Values estimated by a neural network (not calculations)

We ran ML-DFT-HSE06 on orthorhombic Rb2BO2(OH) [Pnma, orthorhombic] and found that its estimated energy gap is 5.06 eV.
When K6CaO4 [P63mc] is calculated with ML-DFT-HSE06, the estimated energy gap is 3.26 eV.
When cubic Lu3Au3Bi4 [I-43d, cubic] is calculated with ML-DFT-HSE06, the estimated energy gap is 0.70 eV.
We ran ML-DFT-HSE06 on TlCuPuO3 [Cmcm] and found that its estimated energy gap is 1.95 eV.
When tetragonal Be2Ge2C3 [P4_2/nmc, tetragonal] is calculated with ML-GW (G₀W₀@r²SCAN), the estimated energy gap is 1.89 eV.
When orthorhombic YbAcS3 [Cmcm, orthorhombic] is calculated with ML-DFT-HSE06, the estimated energy gap is 1.70 eV.
We ran ML-DFT-HSE06 on monoclinic BeSiNiB2 [Cm, monoclinic] and found that its estimated energy gap is 0.00 eV.
We ran ML-DFT-HSE06 on tetragonal Ca2BiPO6 [P4mm, tetragonal] and found that its estimated energy gap is 3.62 eV.
When rhombohedral Rb2BeCaBr6 [R3, rhombohedral] is calculated with ML-DFT-HSE06, the estimated energy gap is 5.56 eV.
We ran ML-DFT-HSE06 on tetragonal Na6CaO4 [P4_2/nmc, tetragonal] and found that its estimated energy gap is 3.45 eV.
When monoclinic Cs5SbS4F2 [Cm, monoclinic] is calculated with ML-HSEsol, the estimated energy gap is 3.36 eV.
When triclinic Al4GeSe3S [P1, triclinic] is calculated with ML-DFT-HSE06, the estimated energy gap is 2.68 eV.